The following values are all machine-learning estimates of the named functional's results, rather than calculations or measurements. Some random noise has been added.

The surrogate HSE06 number for the pairing energy (neutral defects, isolated defects minus complex) of P on the O site adjacent to Zr on the Be site in wurtzite beryllium oxide is about 5.0 eV.
Evaluating the complex binding energy for neutral pair from neutral constituents (> 0 is attractive) for a molybdenum monovacancy next to a silver dopant on a molybdenum site in 2H-MoS$_2$ (P6$_3$/mmc) with surrogate HSE06 gives about 0.39 eV.
For the binding energy (positive = bound) for neutral defects for the C–Na complex (C_O–Na_La) in rhombohedral lanthanum aluminate, the surrogate HSE06 value is 1.2 eV.
In surrogate HSE06, the total cluster binding energy associated with a vacant site bordered by two N and two Sn in substitutional positions in silicon (remark: all defects neutral) is about 6.7 eV.
As for one N atom in an interstitial position in the interfacial region of HfGe2/Ge(001) (remark: an idealized interface), the dopant segregation energy with surrogate r2SCAN comes out at -2.77 eV.
Property: segregation energy per atom (most stable interface position minus a position inside the semiconductor); system: substitutional C where Ti5Sn3 (relaxed from COD 1541129) meets Si(001) (remark: an idealized interface); surrogate r2SCAN value: about -1.1 eV.
Surrogate HSE06 pair binding energy (> 0 is attractive) for neutral defects for a defect pair of substitutional As on the Si site and substitutional Ba on the Si site in zinc-blende Si0.5Ge0.5 (alloy in an ordered configuration): 0.9 eV.
This section concerns the zinc–zinc complex (Zn_{i}–Zn_{i}) in diamond-cubic germanium (Fd-3m), whose Eb (neutral defects, energy released on pairing) in surrogate HSE06 is 1.1 eV.
Within surrogate r2SCAN+rVV10, the interfacial work of separation (both surfaces relaxed, impurity retained by the one that binds it more strongly) for MgGa2O4(001) covered first with an amount of F equivalent to 0.24 ML and then with Ru(0001) (remark: this method failed a lab check: a work of adhesion's change between two substrates) comes to 0.68 J/m^2.
The surrogate r2SCAN+rVV10 prediction for the relaxed work of separation of Cu(111) bonded to NiGe(111) with 0.60 ML of N in between (remark: this method has passed no lab check, and failed one on pairs that react) is 1.05 J/m^2.
As for a nearest-neighbor Alᵢ–Crᵢ pair in alpha-alumina, the association energy (neutral defects, energy cost of separating the pair) with surrogate HSE06 comes out at -0.6 eV.
For a selenium-for-carbon substitution complexed with sodium at an interstitial site (Se<sub>C</sub>–Na<sub>i</sub>) in zinc-blende carborundum, we find the surrogate HSE06 binding energy (positive if they attract) (between neutral defects) to be 0.3 eV.
